A fitted model's guesses for real and hypothetical materials

| Formula | Symmetry | System | Method | Work function φ [eV] |
|---|---|---|---|---|
| TaAsS2 | P-3m1 | (10-11)-oriented surface | ML-DFT-r2SCAN | 5.29 |